A fitted model's guesses for real and hypothetical materials (not first-principles results).

With ML-r2SCAN+rVV10 with HSE06 band edges, we obtain for Rh(001) on a Ca-terminated CaTiO₃(010) (orthorhombic perovskite structure) substrate an n-type SBH of 1.25 eV.
With ML-r2SCAN+rVV10 with HSE06 band edges, we obtain for Pb(001) on a CaZrO₃(001) (orthorhombic perovskite structure) substrate an n-type SBH of 1.92 eV.
With ML-r2SCAN+rVV10 with HSE06 band edges, we obtain for Pd(001) on a CaWO₄(112) (scheelite structure) substrate an n-type SBH of 1.91 eV.
Calculations on Bi(0001) on a ZrO₂(210) (polar orthorhombic hafnia structure) substrate with ML-r2SCAN+rVV10 with HSE06 band edges yield an n-type SBH of 2.22 eV.
With ML-r2SCAN+rVV10 with HSE06 band edges, we obtain for Sn(100) on a GeO₂(100) (rutile structure) substrate an n-type SBH of -0.30 eV.
Calculations on CoAl(110) on a MgF₂(110) (rutile structure) substrate with ML-r2SCAN+rVV10 with HSE06 band edges yield an n-type SBH of 2.85 eV.
Calculations on Fe(110) on a SrHfO₃(001) (orthorhombic perovskite structure) substrate with ML-r2SCAN+rVV10 with HSE06 band edges yield an n-type SBH of 1.64 eV.
With ML-r2SCAN+rVV10 with HSE06 band edges, we obtain for Co(0001) on In2O3(110) (bixbyite structure) an n-type SBH of -0.25 eV.
Calculations on Ti(0001) on a SiO₂(101) (α-cristobalite structure) substrate with ML-r2SCAN+rVV10 with HSE06 band edges yield an n-type SBH of 2.98 eV.
Calculations on Cr(110) on Si2N2O(110) (sinoite structure) with ML-r2SCAN+rVV10 with HSE06 band edges yield an n-type SBH of 3.76 eV.
Calculations on Ir(111) on Ca-ended CaSnO3(010) (orthorhombic perovskite structure) with ML-r2SCAN+rVV10 with HSE06 band edges yield an n-type SBH of 1.00 eV.
Calculations on Ru(0001) on a LiYF₄(112) (scheelite structure) substrate with ML-r2SCAN+rVV10 with HSE06 band edges yield an n-type SBH of 4.23 eV.